Estimates, from a fitted model

compound | ML-estimated C11 [GPa]
elemental fluorine (F) = 6.3
SmMgAsO = 168
tetragonal gallium oxide chloride (GaOCl) (P4/nmm) = 109
Mg3Al2Ge3O12 = 273
Cu2MnGa = 123
CsLiCl2 = 35.1
NaTaS3 = 70